Values estimated by a neural network for materials that may not exist (not simulated directly).

## rhombohedral CsNaGa2Cl8 in R-3, no. 148
ML-r2SCAN+rVV10 results
mean electron effective mass: 0.6 m_e

## rhombohedral NdMg2SbO6 in R-3, no. 148
ML-DFT (r2SCAN) results
mean electron effective mass: 0.5 m_e

## LaHfNbO5 in Pbca
ML-r2SCAN+U results
mean electron effective mass: 2.7 m_e

## triclinic KNb2Cl11 in P-1, no. 2
ML-r2SCAN+rVV10 results
mean electron effective mass: 6 m_e

## triclinic Rb2MgBeZnBi2S7 in P-1, no. 2
ML-r2SCAN+rVV10 results
mean electron effective mass: 0.6 m_e

## tetragonal NiCoCrO4 in P41, no. 76
ML-DFT (r2SCAN) results
mean electron effective mass: 2.7 m_e

## trigonal KLiTcBr6 in P-31c, no. 163
ML-r2SCAN+rVV10 results
mean electron effective mass: 13 m_e

## Gd9Y3MnO19 in I41/a
ML-r2SCAN+U results
mean electron effective mass: 1.6 m_e

## monoclinic CsRbTl2I4 in P21, no. 4
ML-r2SCAN+rVV10 results
mean electron effective mass: 0.6 m_e

## Cs3RbNa4Sn4S12 in C2/m
ML-r2SCAN+rVV10 results
mean electron effective mass: 0.5 m_e

## monoclinic Ba3LaSb3 in P21/c, no. 14
ML-r2SCAN+rVV10 results
mean electron effective mass: 1.1 m_e

## tetragonal CsK2Cr3F18 in I4/mmm, no. 139
ML-r2SCAN+U results
mean electron effective mass: 17 m_e

## monoclinic Er2BiMo3Cl3O12 in P21/m, no. 11
ML-DFT (r2SCAN) results
mean electron effective mass: 4 m_e

## rhombohedral Ni37MnO38 in R-3, no. 148
ML-r2SCAN+U results
mean electron effective mass: 1.9 m_e

## triclinic CsBr2Cl5 in P-1, no. 2
ML-r2SCAN+rVV10 results
mean electron effective mass: 1.6 m_e

## tetragonal U2O2BrCl in P4mm, no. 99
ML-DFT (r2SCAN) results
mean electron effective mass: 1.1 m_e